crystal & symmetry & system & functional & remark & result \\
\hline
Rb$_5$Be$_{10}$Sb$_2$P$_3$H$_{10}$ & Pna2$_1$, No. 33 & - & ML-hybrid DFT (HSE06) & - & estimated E$_{gap}$ 2.9 eV \\
NaInAl$_2$Te$_4$ & I422, No. 97 & Te on the In site, in the growth environment that most promotes this defect & ML-r²SCAN+rVV10 with HSE06 band edges & further charges may be stable & defect formation energy at mid-gap 1.1 eV \\
a-Y$_{0.56}$Hf$_{0.44}$O$_{1.72}$ & - & - & ML-r²SCAN+rVV10 & a learned potential made the glass & formation energy -3.8 eV/atom \\
lanthanum selenite & Pnma, No. 62 & F substitutional on O, in the growth environment that most promotes this defect & ML-r²SCAN with HSE06 band edges & further charges may be stable & defect formation energy at mid-gap 1.0 eV \\
Pa-3 CoS2(100) on P213 ZrOS(100) & - & - & ML-r²SCAN+rVV10 with HSE06 band edges & this method failed a lab check & barrier height Φ$_{Bn}$ 1.8 eV \\
a-Ge$_{0.03}$Te$_{0.06}$Se$_{0.91}$ & - & - & ML-r²SCAN+rVV10 & a learned potential made the glass & density ρ 4.3 g/cm³ \\
Cs$_5$S$_2$F & C2/c, No. 15 & - & ML-r²SCAN+rVV10 & - & estimated E$_{gap}$ 2.4 eV \\
ZrAg/Ge(001) Schottky junction & - & - & ML-r²SCAN with HSE06 band edges & this method failed a lab check & barrier height Φ$_{Bn}$ 0.4 eV \\
a-Si$_{0.53}$Y$_{0.4}$Ti$_{0.07}$O$_{1.8}$ & - & - & ML-r²SCAN+rVV10 & a learned potential made the glass & density ρ 3.7 g/cm³ \\
CdS/Cd$_{0.3125}$Mg$_{0.6875}$S$_{0.4375}$Se$_{0.5625}$ interface (substrate: InP(001)) & - & - & ML-HSE06+SOC & this method failed a lab check & valence band offset of CdS with respect to Cd$_{0.3125}$Mg$_{0.6875}$S$_{0.4375}$Se$_{0.5625}$ 0.1 eV \\
P6/mmm SrPd5(10-10) on P-3m1 TiS2(0001) & - & - & ML-r²SCAN+rVV10 with HSE06 band edges & this method failed a lab check & barrier height Φ$_{Bn}$ 0.2 eV \\
ThSn$_2$O$_4$(112) & I4/mmm, No. 139 & - & ML-DFT (r2SCAN) & - & E$_{vac}$ − E$_{VBM}$ 4.6 eV \\
Mo3B3C & Cmcm & - & ML-DFT (r2SCAN) & - & estimated E$_{gap}$ 0.0 eV \\
In$_2$MoO$_6$(111) & P4$_2$/mnm, No. 136 & from the bulk band edges & ML-hybrid DFT (HSE06) & - & E$_{vac}$ − E$_{VBM}$ 8.0 eV \\
ZrTi$_2$Te$_4$ & C2/m, No. 12 & - & ML-r²SCAN+rVV10 & - & ΔE$_f$ -0.9 eV/atom \\
Fe$_2$Co$_5$Ir(110) & I4/mmm, No. 139 & - & ML-DFT (r2SCAN) & - & WF 4.7 eV \\
Y$_8$TiAlCo$_5$N$_5$(100) & Pm, No. 6 & - & ML-DFT (r2SCAN) & - & WF 3.0 eV \\
amorphous Hf83P13Si4 & - & - & ML-DFT (r2SCAN) & a learned potential made the glass & density ρ 13.0 g/cm³ \\
Cd(10-10)/ML ZrNCl junction & - & - & ML-r²SCAN+rVV10 & - & W$_{ad}$ (unrelaxed) 0.3 J m-2 \\
Zn(0001) on a Sn-terminated SrSnO$_3$(010) (orthorhombic perovskite structure) substrate & - & - & ML-r²SCAN+rVV10 with HSE06 band edges & - & barrier height Φ$_{Bn}$ 0.7 eV \\
ruthenium metal & P6$_3$/mmc, No. 194 & Al in dilute solid solution & ML-DFT (r2SCAN) & - & solution energy E$_{sol}$ (elemental solute reference) -0.6 eV \\
CaMgAuAl & C2/m, No. 12 & - & ML-DFT (r2SCAN) & - & plasma frequency ω$_p$ 4.3 eV \\
Pm-3m Ca3SnO(110) on F-43m ScPdSb(110) & - & - & ML-r²SCAN+rVV10 & this method failed a lab check & interfacial work of separation 1.3 J m-2 \\
Mo/6H-SiC(000-1) Schottky junction & - & - & ML-r²SCAN with HSE06 band edges & this method failed a lab check & barrier height Φ$_{Bn}$ 1.1 eV \\